# Learned estimates of DFT results for real and hypothetical materials (not calculations)

compound; symmetry; functional; unscreened Drude plasma frequency ħω_p [eV]
In5TcP; P4/mmm; ML-r2SCAN; 4.08
SrZnBi2; C2; ML-r2SCAN+rVV10; 2.96
Ta3Cr; P2/m; ML-r2SCAN; 5.53
Ca2OsGa3; Cm; ML-r2SCAN; 3.10
TiCoCuGa; F-43m; ML-r2SCAN; 2.46
YLi6Sn4; P-6m2; ML-r2SCAN; 3.29
Ti5W4Sc; P4/mmm; ML-r2SCAN; 4.60
Hf2AsSe3; P-4m2; ML-r2SCAN; 4.03